Machine-learning estimates, not calculations

Crystal & Space group & System & Functional & Remark & Result \\
\hline
α-quartz SiO2 & - & substitutional C on the Si site and the O_Si substitutional defect side by side & ML-estimated HSE06 & shallow levels aren't counted & distance of the -1/-2 level below the conduction band 2.37 eV \\
HfZrO4 & Pc & Be_Hf-La_Hf pair, an ordered alloy & ML-HSE06 & - & E_B (neutral) 1.72 eV \\
α-Al2O3 & - & C on Al's site next to Sn on Al's site & ML-HSE06 & - & energy gain upon C_Al(-3) + Sn_Al(-1) + e⁻ → C_Al–Sn_Al(-5) 1.89 eV \\
wurtzite AlN & - & Ni_i defect and the C_N substitutional defect side by side & surrogate HSE06 & - & binding energy when E_F lies at mid-gap 1.19 eV \\
Ge-I & - & B occupying one Ge site adjacent to substitutional Zn on the Ge site & ML-predicted HSE06 & - & binding energy for all-neutral constituents -0.6 eV \\
monoclinic HfO2 & - & one S atom in place of a host O atom immediately neighbouring an interstitial Be atom & surrogate HSE06 & shallow levels aren't counted & +4/+2 thermodynamic level (from VBM) 1.56 eV \\
β-Ga2O3 & - & single Te atom replacing O immediately neighbouring B occupying one Ga site & ML-HSE06 & - & defect-pair binding energy for B_Ga(0) + Te_O(+4) → B_Ga–Te_O(+4) 1.75 eV \\
Sc2O3 & Ia-3 & -3 state of Lu_Sc with a neighbouring V_Sc, bixbyite & ML-predicted r2SCAN & - & migration barrier 2.89 eV \\
wurtzite BeO & P63mc & boron in place of one beryllium atom paired with indium replacing a beryllium atom & ML-estimated HSE06 & - & binding energy (positive if they attract) (B_Be(-2) + In_Be(-1) → B_Be–In_Be(-3)) 2.03 eV \\
InGaZnO4 & P2/m & Ga on Zn's site next to In on O's site, an ordered alloy & ML-HSE06 & - & binding energy (positive if they attract) (between neutral defects) 1.83 eV \\
diamond & - & extra, interstitial F atom beside O on the C site & ML-predicted HSE06 & - & binding energy (positive if they attract) (between neutral defects) 5.83 eV \\
MgO & Fm-3m & substitutional Sn on the Mg site as a nearest neighbour of F at a site normally held by O & ML-predicted HSE06 & - & binding energy of the pair in charge state -1 1.53 eV \\